Machine-learning estimates, not calculations

beta-Ga2O3, nearest-neighbour pair of a single Ba atom replacing Ga and the Be_i defect by surrogate HSE06 => binding energy with pair and constituents neutral 3.94 eV
β-Si3N4, complex of Al substituting for Si and the O_i defect at nearest-neighbour separation by estimated HSE06 => energy lowering upon pairing, Al_Si(-1) + O_i(-2) → Al_Si–O_i(-3) -0.82 eV
InGaZnO4 in P2/m, nearest-neighbour pair of a single As atom replacing O and a single Mn atom replacing Ga, an ordered alloy by surrogate HSE06 => binding energy (positive if they attract) (between neutral defects) 0.5 eV
HfO2 in Pca21, In_Hf substitutional defect in the first coordination shell of the Mo_Hf substitutional defect by ML-estimated HSE06 => E_B (neutral) 2.83 eV
4H-SiC in P63mc, Mo on Si's site next to interstitial Co by ML-predicted HSE06 => energy released by the reaction Mo_Si(-1) + Co_i(0) → Mo_Si–Co_i(-1) 1.29 eV